Within ML-r²SCAN, VIr on ZnO(000-1) is found to have an interfacial energy γ of -0.53 J/m2. Within ML-r2SCAN+rVV10, an Im$\bar{3}$m Li(110)/Fddd TiGe$_{2}$(111) stack (remark: this method failed a lab check) is found to have a work of separation W$_{sep}$ of 1.88 J/m2. CaCl$_{2}$O$_{8}$ (space group Fddd) was studied in ML-r2SCAN+rVV10, averaged at 300 K, where its mean hole effective mass m$_{h}$* equals 5.9 m_e. F-43m InSb(110) on Fm-3m ZrN(100) was studied in ML-r2SCAN+rVV10 (remark: this method failed a lab check), where its work of separation W$_{sep}$ equals 1.09 J/m2. Si$_{3}$N$_{4}$(0001) (α-silicon nitride type) covered by Pb(001) was studied in ML-r2SCAN+rVV10 with HSE06 band edges, where its Schottky barrier to the conduction band equals 3.96 eV. Ca$_{2}$SiO$_{4}$ (space group Pnma) was studied in ML-r²SCAN, where its average linear thermal expansivity at T = 300 K equals 7.9 ppm/°C. Within ML-r²SCAN, Be$_{4}$Hf$_{6}$As (space group Cmcm) is found to have a predicted energy gap of 0.00 eV. VSr$_{2}$Cl$_{6}$ (space group P2$_{1}$/c) was studied in ML-r²SCAN, where its shear modulus G equals 13.0 GPa. Within ML-r2SCAN+rVV10, bilayer MnNiTe$_{4}$ (remark: this method failed a lab check) is found to have an ideal work of separation of 0.491 J/m2. In$_{7}$Ni$_{5}$Sc (space group Imm2) was studied in ML-r²SCAN, where its plasma frequency equals 3.11 eV. Within ML-r2SCAN+rVV10, rhombohedral K₂RbInCl₆ (space group R3, no. 146) is found to have a valence-band hole effective mass of 21.1 m_e. Within ML-r2SCAN and r2SCAN+rVV10, CdGeTeSe (space group P3m1) is found to have a static dielectric constant κ of 27.1. Within ML-r²SCAN, Ca$_{3}$V$_{12}$Si (space group Pmmm) is found to have a heat of formation of 0.10 eV per atom. RhGa on a ZnO(10$\bar{1}$0) substrate was studied in ML-r2SCAN with HSE06 band edges (remark: this method failed a lab check), where its Schottky barrier to the conduction band equals 0.01 eV. Co$_{3}$Te$_{2}$Pd$_{7}$Au$_{2}$ (space group P$\bar{6}$2m) was studied in ML-r²SCAN, where its predicted energy gap equals 0.00 eV. Within ML-r2SCAN+rVV10, an I$\bar{4}$ ZnGa$_{2}$Se$_{4}$(001)/Pm$\bar{3}$m BaSnO$_{3}$(100) stack (remark: this method failed a lab check) is found to have a work of separation W$_{sep}$ of 1.40 J/m2.